Pd6NiAs in Pm-3 was studied in ML-r2SCAN, where its interband ε<sub>2</sub> averaged over 800–2500 nm equals 58.4. Within ML-r2SCAN, La2ZnGa7 in P-4m2 is found to have an interband ε<sub>2</sub> averaged over 800–2500 nm of 46.9. Within ML-r2SCAN, monoclinic Rh1 Sn2 in C2/m, no. 12 is found to have an interband ε<sub>2</sub> averaged over 800–2500 nm of 30.2. Within ML-r2SCAN, monoclinic Ag1 Al2 B1 Ca9 Hg6 in Cm, no. 8 is found to have an interband ε<sub>2</sub> averaged over 800–2500 nm of 37.5.